Surrogate-model predictions

ML-estimated r2SCAN+rVV10 gives I4/mmm TiGa3(101) on P-3m1 SrMg2N2(0001) (remark: this method failed a lab check: work of separation) a separation work of 1.24 J m-2.
ML-estimated r2SCAN+rVV10 gives a TaB2(0001) (P6/mmm)/HfTe5(010) (Cmcm) stack a separation work of 1.6 J m-2.
ML-estimated r2SCAN+rVV10 predicts that Na(110)/C49-structured HfSi2(111) (remark: this method has passed no lab check, and failed one on pairs that react) has an ideal work of separation (W_sep) of 1.24 J m-2.
ML-estimated r2SCAN+rVV10 gives Pm-3m FeNi3(111) on I4/mmm Sr4As2O(101) (remark: this method failed a lab check: work of separation) a separation work of 1.56 J m-2.
ML-estimated r2SCAN+rVV10 gives a HfO2(110) (Pca2_1)/Cu3NbSe4(110) (P-43m) stack a separation work of 0.87 J m-2.
ML-estimated r2SCAN+rVV10 predicts that a LaCd(110) (Pm-3m)/CoF2(100) (P4_2/mnm) stack (remark: this method failed a lab check: work of separation) has a separation work of 2.3 J m-2.
ML-estimated r2SCAN+rVV10 gives Sn(100)/Sc-ended aluminium diboride-structured ScB2(11−21) (remark: this method has passed no lab check, and failed one on pairs that react) an ideal work of separation (W_sep) of 1.71 J m-2.
ML-estimated r2SCAN+rVV10 gives a ZrS(001) (P4/nmm)/In(110) (I4/mmm) stack a separation work of 0.82 J m-2.
ML-estimated r2SCAN+rVV10 predicts that a CdS(111)A (F-43m)/PbF2(111) (Fm-3m) stack has a separation work of 0.71 J m-2.
ML-estimated r2SCAN+rVV10 predicts that a Ti5Si4(101) (P4_12_12)/BaS3(001) (P-42_1m) stack (remark: this method failed a lab check: work of separation) has a separation work of 2.98 J m-2.
ML-estimated r2SCAN+rVV10 predicts that P-3m1 ZrTe2(0001) on P-3m1 MgAl2C2(0001) (remark: this method failed a lab check: work of separation) has a separation work of 0.61 J m-2.
ML-estimated r2SCAN+rVV10 gives a BiOBr(001) (P4/nmm)/ZnCl2(100) (Pna2_1) stack a separation work of 0.24 J m-2.
ML-estimated r2SCAN+rVV10 gives a Sm2O2Se(01-11) (P-3m1)/CaZn2P2(10-11) (P-3m1) stack a separation work of 1.06 J m-2.
ML-estimated r2SCAN+rVV10 gives a Mo(100) (Im-3m)/Zr2Se(100) (Pnnm) stack a separation work of 3.03 J m-2.
ML-estimated r2SCAN+rVV10 predicts that a FePd(001) (P4/mmm)/PrMg2(100) (Fd-3m) stack has a separation work of 3.17 J m-2.
ML-estimated r2SCAN+rVV10 predicts that a W(110) (Im-3m)/ZrO2(100) (Pca2_1) stack (remark: this method failed a lab check: work of separation) has a separation work of 2.12 J m-2.